These calculated values have been blurred a little, so none is exact.

In approximate HSE06+SOC, the hole barrier from the first layer into the second associated with the junction between InxAl1−xN (x = 0.0625) and In0.0625Al0.8125Ga0.125N, (10−10) orientation, at the in-plane lattice constant of AlN (remark: this method failed a lab check: barrier for holes) is about -0.2 eV.
Result for the junction between AlxGa1−xAs (x = 0.3125) and In0.125Al0.625Ga0.25P, (001) orientation, at the in-plane lattice constant of In0.3125Ga0.6875P, approximate HSE06+SOC level, hole barrier from the first layer into the second: 0.8 eV.
Note that the approximate HSE06+SOC hole barrier from the first layer into the second for the junction between In0.1875Ga0.8125As0.1875Sb0.8125 and In0.125Al0.875As0.3125Sb0.6875, (001) orientation, at the in-plane lattice constant of GaSb is about 0.4 eV.
In the case of the junction between AlP1−xSbx (x = 0.3125) and AlP1−xSbx (x = 0.5625), (001) orientation, at the in-plane lattice constant of InP, the hole barrier from the first layer into the second from approximate HSE06+SOC is about -0.2 eV.
For the hole barrier from the first layer into the second of the junction between InAs1−xPx (x = 0.5625) and In0.375Al0.5625Ga0.0625As0.9375P0.0625, (001) orientation, at the in-plane lattice constant of InP, approximate HSE06+SOC yields 0.0 eV.
In this work, the hole barrier from the first layer into the second for the junction between ZnxMg1−xTe (x = 0.75) and CdS1−xTex (x = 0.3125), (001) orientation, at the in-plane lattice constant of GaSb at the approximate HSE06+SOC level is 0.34 eV.
For the junction between Si1−xGex (x = 0.125) and Ge, (110) orientation, at the in-plane lattice constant of Si, we find the approximate HSE06+SOC hole barrier from the first layer into the second to be about -0.9 eV.
When the junction between Ge1−xSnx (x = 0.0625) and Si1−xSnx (x = 0.125), (001) orientation, at the in-plane lattice constant of Ge is treated with approximate HSE06+SOC, the hole barrier from the first layer into the second is about 0.41 eV.
